These calculated values have been blurred a little, so none is exact

{"formula": "β-Si3N4", "case": "silicon substituting for nitrogen paired with an extra, interstitial hydrogen atom", "xc": "approximate HSE06", "(0/-2) level measured from the valence band maximum [eV]": 4.73}
{"formula": "baddeleyite-type HfO2", "case": "complex of a Mg_Hf substitution and a missing oxygen atom", "xc": "approximate HSE06", "remark": "at or just beyond a band edge in HSE06", "ε(-2/-3) above the valence band maximum [eV]": 6.57}
{"formula": "diamond (C)", "case": "one O atom in place of a host C atom and a single B atom replacing C side by side", "xc": "approximate HSE06", "+1/0 level, VBM-referenced [eV]": 1.28}
{"formula": "4H-SiC", "case": "nearest-neighbor pair of substitutional silicon on the carbon sublattice and a Sc_Si substitution", "xc": "approximate HSE06", "transition level above valence band (0/-1) [eV]": 1.37}
{"formula": "α-Al2O3", "case": "O interstitial", "xc": "approximate HSE06", "energy of the +1/0 transition above the valence band top [eV]": 1.22}